Output of a DFT surrogate for known or invented materials (not first-principles results)

| formula | space group | case | method | result |
|---|---|---|---|---|
| dysprosium cobalt aluminum sulfide Dy₃CoAlS₇ | P6₃ | - | ML-r2SCAN+rVV10 | average lattice thermal conductivity κL at 300 K without isotope scattering (Boltzmann transport equation, r2SCAN) 1.41 W/m·K |
| neodymium indium oxide Nd₃InO₆ | Pnnm | - | ML-r2SCAN+rVV10 | average lattice thermal conductivity κL at 300 K without isotope scattering (Boltzmann transport equation, r2SCAN) 3.4 W/m·K |
| bismuth oxide Bi₂₅O₃₈ | P1 | at 300 K | ML-r2SCAN | lattice thermal conductivity κ_pure of isotopically pure material 0.83 W/m·K |
| InCrTeO6 | P321 | at 300 K | ML-r2SCAN | lattice thermal conductivity κ_pure of isotopically pure material 14.2 W/m·K |
| Zr₂RuPtBi₂ intermetallic | I-42d | at 300 K | ML-r2SCAN | lattice thermal conductivity κ_pure of isotopically pure material 8.6 W/m·K |
| Li9Mg2U3Be4O18 | P-1 | at 300 K | ML-r2SCAN | lattice thermal conductivity κ_pure of isotopically pure material 4.4 W/m·K |
| barium actinium beryllium oxide Ba₃Ac₈Be₃O₁₈ | R32 | at 300 K | ML-r2SCAN+U | lattice thermal conductivity κ_pure of isotopically pure material 1.19 W/m·K |
| cadmium titanium oxide | R3c | at 300 K | ML-r2SCAN+U | lattice thermal conductivity κ_pure of isotopically pure material 5.2 W/m·K |
| CsAs₂S₃ | Pmmn | temperature: 300 | ML-r2SCAN | average lattice thermal conductivity κL at 300 K without isotope scattering (Boltzmann transport equation, r2SCAN) 0.51 W/m·K |
| Sr3Al16Cu9O36 | I4/mcm | at 300 K | ML-r2SCAN | lattice thermal conductivity κ_pure of isotopically pure material 4.1 W/m·K |
| gadolinium vanadium oxide Gd₂VO₅ | C2/c | at 300 K | ML-r2SCAN+U | lattice thermal conductivity κ_pure of isotopically pure material 2.34 W/m·K |
| beryllium tin ruthenium fluoride BeSn₃RuF₄ | Cmme | at 300 K | ML-r2SCAN+rVV10 | lattice thermal conductivity κ_pure of isotopically pure material 2.00 W/m·K |
| CdBi₂ intermetallic | I4₁22 | temperature: 300 | ML-r2SCAN+rVV10 | average lattice thermal conductivity κL at 300 K without isotope scattering (Boltzmann transport equation, r2SCAN) 0.95 W/m·K |
| CsYAc₂Sb₂Te₂ | R-3m | - | ML-r2SCAN+rVV10 | average lattice thermal conductivity κL at 300 K without isotope scattering (Boltzmann transport equation, r2SCAN) 2.57 W/m·K |
| magnesium titanium oxide Mg₆TiO₈ | Fm-3m | at 300 K | ML-r2SCAN | lattice thermal conductivity κ_pure of isotopically pure material 13.1 W/m·K |
| thulium gallium sulfide Tm₃Ga₅S₁₂ | R-3 | temperature: 300 | ML-r2SCAN | average lattice thermal conductivity κL at 300 K without isotope scattering (Boltzmann transport equation, r2SCAN) 2.13 W/m·K |
| muriate of potash | Fm-3m | at 300 K | ML-r2SCAN+rVV10 | lattice thermal conductivity κ_pure of isotopically pure material 4.7 W/m·K |
| MgZr(BO₃)₂ | R-3 | temperature: 300 | ML-r2SCAN | average lattice thermal conductivity κL at 300 K without isotope scattering (Boltzmann transport equation, r2SCAN) 9.7 W/m·K |
| Si₇N | P6/mmm | at 300 K | ML-r2SCAN | lattice thermal conductivity κ_pure of isotopically pure material 50 W/m·K |
| dysprosium gold arsenide Dy₃Au₃As₄ | I-43d | temperature: 300 | ML-r2SCAN | average lattice thermal conductivity κL at 300 K without isotope scattering (Boltzmann transport equation, r2SCAN) 1.04 W/m·K |
| thallium bismuth telluride TlBi₁₃Te₂₀ | R3 | temperature: 300 | ML-r2SCAN+rVV10 | average lattice thermal conductivity κL at 300 K without isotope scattering (Boltzmann transport equation, r2SCAN) 0.65 W/m·K |
| Lu₂Ge₄O₁₁ | P-1 | - | ML-r2SCAN+rVV10 | average lattice thermal conductivity κL at 300 K without isotope scattering (Boltzmann transport equation, r2SCAN) 2.75 W/m·K |
| cadmium orthovanadate | R-3m | at 300 K | ML-r2SCAN | lattice thermal conductivity κ_pure of isotopically pure material 1.90 W/m·K |
| cesium terbium molybdenum oxide CsTbMo₂O₈ | Pccm | - | ML-r2SCAN | average lattice thermal conductivity κL at 300 K without isotope scattering (Boltzmann transport equation, r2SCAN) 1.26 W/m·K |